Crystal	Symmetry	Functional	High-frequency dielectric constant
Sr2PbF8	C2/m	ML-HSE06	2.29